BaCd(PbO3)2 (space group P21/m), T/K = 300 by ML-r²SCAN -> anharmonic linewidth/frequency (heat-capacity-weighted, %) 4.67
K4Mg6CN6 (space group P-1), at 300 K by ML-r²SCAN -> anharmonic linewidth/frequency (heat-capacity-weighted, %) 3.09
ZnPt(CN)6 (space group Fm-3m), T/K = 300 by ML-r²SCAN -> anharmonic linewidth/frequency (heat-capacity-weighted, %) 6.35
Ti2O(PO4)2 (space group C2/m), T/K = 300 by ML-r²SCAN -> anharmonic linewidth/frequency (heat-capacity-weighted, %) 2.11
Ca3YIrO6 (space group R-3c), T/K = 300 by ML-r²SCAN -> anharmonic linewidth/frequency (heat-capacity-weighted, %) 2.93
Sm3FeBiS7 (space group P63), T/K = 300 by ML-r²SCAN -> anharmonic linewidth/frequency (heat-capacity-weighted, %) 5.80
Sr2CuSiGeO7 (space group C2/c), at 300 K by ML-r²SCAN -> anharmonic linewidth/frequency (heat-capacity-weighted, %) 3.42
Ba2ZnSi2O7 (space group P1), at 300 K by ML-r²SCAN -> anharmonic linewidth/frequency (heat-capacity-weighted, %) 2.31
MgAl2GeP4 (space group I-42m), T/K = 300 by ML-r²SCAN -> anharmonic linewidth/frequency (heat-capacity-weighted, %) 0.41
Sr8RhGe2O14 (space group C2), at 300 K by ML-r²SCAN -> anharmonic linewidth/frequency (heat-capacity-weighted, %) 5.64
Y3NbO7 (space group Pnma), T/K = 300 by ML-r²SCAN -> anharmonic linewidth/frequency (heat-capacity-weighted, %) 4.04
Pr3In3Sb4 (space group I-43d), T/K = 300 by ML-r2SCAN+rVV10 -> anharmonic linewidth/frequency (heat-capacity-weighted, %) 1.33